orthorhombic Mn2VB4 (Immm)
functional: ML-DFT-r2SCAN
elastic shear modulus: 221 GPa

rhombohedral SnAgCa2GeAs (R3m)
functional: ML-DFT-r2SCAN
elastic shear modulus: 29.6 GPa